ML-r2SCAN gives PtCa7Sr8O16 (space group P-1) a shear modulus μ of 63 GPa.